Estimates, from a fitted model

# ML-estimated Young's modulus E [GPa]; ML-estimated enthalpy of formation from the elements [eV/at.]; ML-estimated total thermal conductivity [W/mK]; ML-estimated bulk modulus [GPa]; ML-estimated highest zone-center phonon frequency [cm⁻¹]
Ba3 Nb6 O23 Sb2: 131 -2.79 1.5 100 926
CoTeAs: 201 -0.31 8 120 304
Pr₀.₃Y₀.₇: 49.0 -0.06 9 37 143
P2 Te3: 43.6 0.04 1.6 28 326
Pr2 Pt9 Si1: 186 -0.80 15 190 288
Re₀.₂₃Ru₀.₇₇: 514 -0.07 68 330 225
TiSb₀.₅₁C₀.₄₉: 201 -0.82 22 150 602
Ba1 Si1 Tb1: 60 -0.60 1.6 41 251